These calculated values have been blurred a little, so none is exact

HfO2, mobile interstitial C with charge +4, polar orthorhombic by approximate r2SCAN => diffusion barrier (along [0 0 1]) 0.56 eV
bixbyite In2O3, complex of Hf on the In sublattice and Si at a site normally held by In at nearest-neighbour separation by approximate HSE06 => stabilization energy of the pair in Hf_In(+1) + Si_In(+1) → Hf_In–Si_In(+2) 0.27 eV
α-quartz SiO2, F replacing an O atom next to Ge in place of one Si atom by approximate HSE06 => defect-pair binding energy for F_O(+1) + Ge_Si(0) → F_O–Ge_Si(+1) 0.37 eV
silicon, Zn_Si-C_i complex by approximate HSE06 (remark: Zn_Si–C_i can rearrange into a lower defect) => binding energy (positive if they attract) (Zn_Si(-1) + C_i(0) → Zn_Si–C_i(-1)) 1.07 eV
4H-SiC, P atom occupying a Si site next to a S atom occupying a C site by approximate HSE06 => E_B (neutral) 1.37 eV
bulk 2H-WSe2, O in place of one Se atom next to a W vacancy by approximate HSE06 => thermodynamic -2/-3 level above the valence band 0.97 eV
monoclinic ZrO2, Ta on Zr's site next to a vacancy of Zr by approximate HSE06 (remark: the host may rearrange around Ta_Zr–v_Zr(0); the host may rearrange around v_Zr(-1); v_Zr can rearrange into a lower defect) => energy lowering upon pairing, Ta_Zr(+1) + v_Zr(-1) → Ta_Zr–v_Zr(0) 0.78 eV
rhombohedral LaAlO3, interstitial H next to interstitial H by approximate HSE06 (remark: at or just beyond a band edge in HSE06) => 0/-2 ionization level above the VBM 5.53 eV
BeO [P63mc], As migration by the interstitial mechanism, wurtzite, charge -1 by approximate r2SCAN => migration barrier (in all three dimensions) 1.11 eV
BN [F-43m], Be at a site normally held by B and Be occupying one B site side by side by approximate HSE06 (remark: a level of Be_B–Be_B(0) may be missing) => stabilization energy of the pair in Be_B(-1) + Be_B(-1) + 2 h⁺ → Be_B–Be_B(0) 0.5 eV
wurtzite AlN, substitutional Zr on the Al site with the S-on-N substitution as its nearest neighbour by approximate HSE06 => ε(+1/0) − E_V 4.46 eV
HfZrO4 [Pc], complex of F replacing an O atom and La on the Zr site, an ordered alloy by approximate HSE06 => pair binding energy at total charge 0 0.09 eV